A fitted model's guesses for known or invented materials (not first-principles results)

With ML-r2SCAN, we obtain for ZrAl4Ag2Sn2Bi4 (Pmm2) (remark: without LO-TO splitting) a highest phonon wavenumber at q = 0 (without LO–TO splitting) of 274 cm^-1.
Calculations on a Po interstitial defect in Cd5ZnO6 (C2/m) with an ML model of the study of a defect (r²SCAN, against HSE06's band edges) (remark: further charges may be stable) yield a defect formation energy at mid-gap under the most favorable growth conditions of 1.6 eV.